ML-r2SCAN+rVV10 with HSE06 band edges predicts that a film of monoclinic As2Te3(001) on trigonal BaZnO2(10-10) has a VBO (As2Te3 − BaZnO2) of 1.86 eV. ML-r2SCAN+rVV10 with HSE06 band edges gives F-43m GaP(111)B on P-3m1 CaMg2As2(0001) a VBO (GaP − CaMg2As2) of -0.04 eV. ML-r2SCAN+rVV10 with HSE06 band edges gives Fm-3m PbS(100) on Pnma BaI2(100) a VBO (PbS − BaI2) of 2.27 eV. ML-r2SCAN+rVV10 with HSE06 band edges gives a film of orthorhombic Zn2SnO4(101) [spinel (111)] on cubic NaF(100) a VBO (Zn2SnO4 − NaF) of 3.04 eV. ML-r2SCAN+rVV10 with HSE06 band edges gives Fd-3m Ge(110) on Ia-3 La2O3(110) a VBO (Ge − La2O3) of 3.34 eV. ML-r2SCAN+rVV10 with HSE06 band edges predicts that P-3m1 Ho2O2Se(0001) on I-42d AgAlTe2(103) (remark: 4f levels left out) has a VBO (Ho2O2Se − AgAlTe2) of -0.38 eV. ML-r2SCAN+rVV10 with HSE06 band edges predicts that Fm-3m K2PtCl6(110) on F-43m CuI(110), fit 2 has a VBO (K2PtCl6 − CuI) of -2.12 eV. ML-r2SCAN+rVV10 with HSE06 band edges predicts that C2/m ZnV2O6(001) on Fm-3m BaS(100) has a VBO (ZnV2O6 − BaS) of -1.74 eV. ML-r2SCAN+rVV10 with HSE06 band edges gives a film of orthorhombic Ca2Sn(100) on monoclinic ScAl3N4(010) [wurtzite (11-20)] a VBO (Ca2Sn − ScAl3N4) of 3.26 eV. ML-r2SCAN+rVV10 with HSE06 band edges gives Fm-3m BaSe(100) on Fd-3m Ag2MoO4(110) a VBO (BaSe − Ag2MoO4) of 0.88 eV. ML-r2SCAN+rVV10 with HSE06 band edges predicts that a film of trigonal SrMg2Sb2(0001) on monoclinic BiVO4(010) has a VBO (SrMg2Sb2 − BiVO4) of 2.89 eV. ML-r2SCAN+rVV10 with HSE06 band edges predicts that a film of hexagonal SrAgP(10-14) on cubic BaSnO3(110), lattice match 2 has a VBO (SrAgP − BaSnO3) of 3.24 eV.